Estimated by a model fitted to DFT

| crystal | functional | remark | result |
|---|---|---|---|
| CoPt(100)/ThNi₂(10-10) interface | ML-estimated r2SCAN+rVV10 | - | separation work 4.69 J/m2 |
| Ni₂Ge(001)/CuGaS₂(110) interface | ML-estimated r2SCAN+rVV10 | this method failed a lab check: work of separation | separation work 2.13 J/m2 |
| Fm-3m Ir(110) on P6/mmm VB2(10-12) | ML-estimated r2SCAN+rVV10 | - | separation work 5.42 J/m2 |
| W(110) on TiAl-ended Ti3AlC(111) (antiperovskite structure) | ML-estimated r2SCAN+rVV10 | this method has passed no lab check, and failed one on pairs that react | ideal work of separation (W_sep) 5.55 J/m2 |
| P42/mnm IrO2(110) on P42/mnm FeGa3(001) | ML-estimated r2SCAN+rVV10 | this method failed a lab check: work of separation | separation work 2.76 J/m2 |
| GaP(100)/RbF(100) interface | ML-estimated r2SCAN+rVV10 | - | separation work 0.56 J/m2 |
| ScB₂(0001)/InTe(110) interface | ML-estimated r2SCAN+rVV10 | - | separation work 2.34 J/m2 |
| ZrN(100)/Be(10-11) interface | ML-estimated r2SCAN+rVV10 | - | separation work 2.06 J/m2 |
| MoSi-terminated Mo₃Si(001)/Au(111) interface | ML-estimated r2SCAN+rVV10 | this method has passed no lab check, and failed one on pairs that react | ideal work of separation (W_sep) 2.87 J/m2 |
| Fddd TiSi2(111) on Pm-3m HfIr3(100) | ML-estimated r2SCAN+rVV10 | - | separation work 5.46 J/m2 |
| V₈N(110)/LiTl(100) interface | ML-estimated r2SCAN+rVV10 | - | separation work 2.65 J/m2 |
| Ru(10-11)/InF₃(0001) interface | ML-estimated r2SCAN+rVV10 | this method failed a lab check: work of separation | separation work 0.96 J/m2 |
| Bi₂Te₂Se(0001)/NaAlF₄(010) interface | ML-estimated r2SCAN+rVV10 | - | separation work 0.2 J/m2 |
| TaTe₂(20-1)/Nb₃Ge(111) interface | ML-estimated r2SCAN+rVV10 | - | separation work 2.14 J/m2 |
| Mo₂N(001)/hexagonal MoS₂(0001) interface | ML-estimated r2SCAN+rVV10 | this method failed a lab check: work of separation | separation work 1.21 J/m2 |
| YIr₂(100)/YScO₃(100) interface | ML-estimated r2SCAN+rVV10 | this method failed a lab check: work of separation | separation work 1.82 J/m2 |
| HfTe₃(001)/Sb₂S₃(100) interface | ML-estimated r2SCAN+rVV10 | this method failed a lab check: work of separation | separation work 0.26 J/m2 |
| Sb(0001)/TiSi₂(111) [Fddd] interface | ML-estimated r2SCAN+rVV10 | - | separation work 0.75 J/m2 |
| t-HfO₂(100)/Cs₂O(0001) interface | ML-estimated r2SCAN+rVV10 | - | separation work 0.39 J/m2 |
| V₈N(100)/trigonal La₂O₃(01-11) interface | ML-estimated r2SCAN+rVV10 | this method failed a lab check: work of separation | separation work 1.69 J/m2 |
| Li(111)/HfB₂(0001) interface | ML-estimated r2SCAN+rVV10 | - | separation work 3.85 J/m2 |
| MgPdF₆(01-12)/hexagonal GaN(10-10) interface | ML-estimated r2SCAN+rVV10 | - | separation work 1.22 J/m2 |
| BaI₂(001)/La₂GeI₂(0001) interface | ML-estimated r2SCAN+rVV10 | - | separation work 0.16 J/m2 |
| TiSb₂(112)/LaZn(110) interface | ML-estimated r2SCAN+rVV10 | - | separation work 1.98 J/m2 |
| P-62m TaN(10-11) on I-42d CdGeAs2(100) | ML-estimated r2SCAN+rVV10 | this method failed a lab check: work of separation | separation work 1.59 J/m2 |
| ZrTe₃(001)/CuS₂(100) interface | ML-estimated r2SCAN+rVV10 | - | separation work 0.32 J/m2 |
| zinc blende-structured BN(110)/NiAl(110) interface | ML-estimated r2SCAN+rVV10 | this method failed its lab check | ideal work of separation (W_sep) 1.4 J/m2 |
| Fm-3m Co2FeAl(111) on Cmcm Ta3N5(001) | ML-estimated r2SCAN+rVV10 | this method failed a lab check: work of separation | separation work 2.83 J/m2 |
| CoPt(101)/Mo₂C(101) interface | ML-estimated r2SCAN+rVV10 | - | separation work 3.71 J/m2 |
| TbMg(100)/LaZn(110) interface | ML-estimated r2SCAN+rVV10 | - | separation work 2.01 J/m2 |
| YSi(010)/Cr(110) interface | ML-estimated r2SCAN+rVV10 | this method has passed no lab check, and failed one on pairs that react | ideal work of separation (W_sep) 2.5 J/m2 |
| TbHg(110)/PtSn₂(110) interface | ML-estimated r2SCAN+rVV10 | - | separation work 1.93 J/m2 |